Wherever a method is named below, the value is a machine-learned estimate of what it would give, not a calculation or measurement. Some random noise has been added.

Checked the estimated HSE06 binding energy for the manganese-on-Mo substitution with the Mo vacancy as its nearest neighbour in ML MoSe₂ (remark: all defects neutral) and got 0.9 eV.
With exchange and correlation described by estimated HSE06, the pair binding energy for neutral pair from neutral constituents (energy cost of separating the pair) for a substitutional vanadium atom complexed with a substitutional boron atom in diamond-cubic germanium is 0.89 eV.
For a system consisting of a substitutional vanadium impurity at the Mg site paired with a substitutional S impurity at the O site in B1 magnesium oxide, the estimated HSE06 binding energy (neutral defects, isolated defects minus complex) is about 0.5 eV.
Our estimated r²SCAN estimate of the interface segregation energy (lowest-energy interface site minus semiconductor bulk site) for a-Lu₀.₈Ti₀.₂O₁.₆ on Si(001) with tin on a host lattice site at the interface (remark: an idealized interface; a learned potential made the glass) is 0.58 eV.
With exchange and correlation described by estimated HSE06, the neutral-interstitial binding energy for a vacancy with four Te on neighbouring lattice sites in Ge after capturing the cobalt interstitial is 1.81 eV.
With exchange and correlation described by estimated r²SCAN, the energy of segregation (dopant at the optimal interface site minus dopant in the semiconductor) for substitutional gallium on the Ge site placed at the C₄₉-TiSi₂-on-Ge(001) interface (remark: an idealized interface) is about -0.41 eV.
The binding energy (neutral pair from neutral constituents, energy cost of separating the pair) that estimated HSE06 assigns to the N interstitial complexed with substitutional C on the Ti site in tetragonal strontium titanate (I4/mcm) is 0.4 eV.
Q: What is the estimated HSE06 complex binding energy for neutral defects (positive = bound) for Sr on Si's site next to vanadium on Ge's site in zinc-blende SiGe (F-43m, an ordered alloy)? A: about 2.9 eV.
This section concerns an interstitial lithium atom placed at the Mo₃P-on-Si(111) interface (remark: an idealized interface), whose segregation energy (minimum dopant energy over interface sites minus its energy within the semiconductor) in estimated r²SCAN is -0.7 eV.
Next is a pair made of B in an interstitial position and interstitial O (B_{i}–O_{i}) in fluorite CeO2, where estimated HSE06 puts the complex binding energy (isolated defects minus complex) for neutral defects at 3.53 eV.
Estimated r2SCAN+rVV10 work of separation (relaxed separated slabs minus the joined interface, per unit area, with the impurity on its preferred side) for Ni(001) in contact with baddeleyite-structured HfO₂(1̄11) across an interface containing oxygen impurities at 6.9e14 cm⁻² (remark: this method failed a lab check: a work of adhesion's change between two substrates): 1.3 J/m².
Estimated HSE06 puts the interstitial detachment energy (cost of moving the added interstitial far from the cluster, all species neutral) for diamond cubic Si (#227) containing interstitial cobalt attached to the GeV cluster at about 4.2 eV.
Evaluating the impurity-modified work of separation for Co(0001) on tetragonal zirconia-structured ZrO₂(101) with 13.2 atoms/nm² of fluorine trapped beneath the film (remark: not checked against measurements) with estimated r²SCAN gives about 1.31 J/m².
For the Rh(001)/ZnGa₂O₄(001) junction incorporating 8.7e14 atoms/cm² of aluminum (remark: not checked against measurements), the impurity-modified work of separation at the estimated r²SCAN level of theory is about 2.3 J/m².
In estimated r²SCAN, the interfacial work of separation associated with Ir(111)/OsB₂(110) with 4.5e14 carbon atoms per square centimetre between film and substrate (remark: not checked against measurements) is 2.4 J/m².
In the case of C on Ce's site next to interstitial Ta in ceria (CeO2) (Fm-3m), the association energy (neutral pair from neutral constituents, positive = bound) from estimated HSE06 is 5.6 eV.
In estimated r²SCAN, the impurity-modified work of separation associated with an overlayer of Au(111) on RhSi(001) with a sheet density of 5.5e14 boron atoms per cm² at the buried interface (remark: not checked against measurements) is 1.5 J/m².
